Surrogate-model predictions

Task: estimate the ML-r²SCAN+rVV10 result for P63/mmc Nb2GaC(0001) on C2/m Nb6C5(11-1).
Answer: W_sep 4.2 J/m²

Task: estimate the ML-r²SCAN+rVV10 result for a film of D8m V5Si3(110) on trigonal SiO2(10-11) (remark: this method failed a lab check: work of separation).
Answer: W_sep 3.29 J/m²

Q: What does ML-r²SCAN+rVV10 give for a film of face-centered cubic Ni(110) on hexagonal LaCu2(10-11)?
A: The W_sep is 3.39 J/m².

Q: What does ML-r²SCAN+rVV10 give for I-42d AgAlSe2(110) on P21/c La2Si2O7(001)?
A: The W_sep is 0.95 J/m².